# Estimates from a network trained on simulations for possibly hypothetical materials

Calculations on the ScRh–α-Ga2O3 (0001) interface with ML-DFT (r2SCAN) yield an interface energy of -1.80 J m-2.
With ML-DFT (r2SCAN), we obtain for the PtBi–GaN (000-1) interface an interface energy of 1.56 J m-2.
Calculations on the Pd2B–Ge (111) interface with ML-DFT (r2SCAN) yield an interface energy of 0.19 J m-2.
Calculations on the YCu2–Si (111) interface, with Ca segregation with ML-DFT (r2SCAN) yield an interface energy of -0.39 J m-2.
Calculations on the CoIn2–Ge (111) interface with ML-DFT (r2SCAN) yield an interface energy of 0.55 J m-2.
Calculations on the Hf2Ga–Ge (111) interface with ML-DFT (r2SCAN) yield an interface energy of 0.21 J m-2.
Calculations on the PtGe–AlGaN2 (000-1) interface with ML-DFT (r2SCAN) yield an interface energy of 1.82 J m-2.
With ML-DFT (r2SCAN), we obtain for the ScPd2Ga–AlGaN2 (000-1) interface an interface energy of 0.63 J m-2.
Calculations on the TiGa3–c-BN (001) interface with ML-DFT (r2SCAN) yield an interface energy of 3.49 J m-2.
With ML-DFT (r2SCAN), we obtain for HfZn2 on ZnTe(110) an interface energy of 0.79 J m-2.
Calculations on the TiNi–In2AsP (110) interface with ML-DFT (r2SCAN) yield an interface energy of -0.10 J m-2.
Calculations on the Ti3Sb–AlGaAs2 (001) interface with ML-DFT (r2SCAN) yield an interface energy of 0.06 J m-2.
With ML-DFT (r2SCAN), we obtain for PtSn on InGaAs2(001) an interface energy of 0.83 J m-2.
Calculations on the NbZn3–GaAs (110) interface with ML-DFT (r2SCAN) yield an interface energy of 1.03 J m-2.
Calculations on the ScNi–GaN (000-1) interface with ML-DFT (r2SCAN) yield an interface energy of -0.18 J m-2.
Calculations on the ScRh3–diamond (111) interface with ML-DFT (r2SCAN) yield an interface energy of 3.10 J m-2.